Approximate values from a learned model for known or invented materials.

CsGdSiS4 [P2_1] by ML-r²SCAN => F_vib including zero-point energy at 298 K -15 meV/atom
Sr3SmRhO6 (strontium samarium rhodium oxide) [R-3c] by ML-r²SCAN => F_vib including zero-point energy at 298 K 19 meV/atom
Ba2Ge7P22 [R-3] by ML-r²SCAN => F_vib including zero-point energy at 298 K 7 meV/atom
Bi2PdO4 (bismuth palladium oxide) [P4/ncc] by ML-r²SCAN => F_vib including zero-point energy at 298 K 12 meV/atom
GeV3O8 [P1] by ML-r²SCAN+U => F_vib including zero-point energy at 298 K 60 meV/atom
KGdSe2 (potassium gadolinium selenide) [R-3m] by ML-r²SCAN => F_vib including zero-point energy at 298 K -45 meV/atom
Cu2HgSnTeSe3 [Cm] by ML-r²SCAN+rVV10 => F_vib including zero-point energy at 298 K -52 meV/atom
Tl3Nb4O12 (thallium niobium oxide) [R-3m] by ML-r²SCAN => F_vib including zero-point energy at 298 K 12 meV/atom